Estimates, from a fitted model

Columns: ML-estimated second-order elastic constant C11 [GPa]; ML-estimated highest optical phonon frequency [cm-1]; ML-estimated volume per atom V₀ [Å³/atom]; ML-estimated bulk modulus B [GPa]; ML-estimated Young's modulus [GPa]
Hf3Ga, 168 202 20.2 117 150